Machine-learning estimates, not calculations

1. Fm3̄m Pb (100)/R3̄ Mo₃Te₄ (101̄1) junction: estimated r²SCAN+rVV10 work of separation 0.77 J/m²
2. P6₃/mcm Zr₅Si₃ (101̄0)/Fm3̄m Rb₂Se (110) junction: estimated r²SCAN+rVV10 (remark: this method failed a lab check: work of separation) work of separation 1.06 J/m²
3. P3̄c1 Mg₄Nb₂O₉ (0001)/F4̄3m ZnTe (111)A junction: estimated r²SCAN+rVV10 work of separation 0.69 J/m²
4. Fd3̄m LiGa (111)/P3̄m1 PtSe₂ (0001) junction: estimated r²SCAN+rVV10 work of separation 0.76 J/m²
5. P4/nmm TaMoN(001) on C2/m TaAs2(20-1): estimated r²SCAN+rVV10 work of separation 1.58 J/m²
6. Pm3̄m CoAl (100)/Pm3̄n Cr₃Si (100) junction: estimated r²SCAN+rVV10 work of separation 5.54 J/m²
7. Fm3̄m HgF₂ (111)/P4/mmm K₂PdCl₄ (100) junction: estimated r²SCAN+rVV10 work of separation 0.35 J/m²
8. P2₁/c As₂S₃ (010)/R3̄m Sb₂Te₂Se (0001) junction: estimated r²SCAN+rVV10 work of separation 0.26 J/m²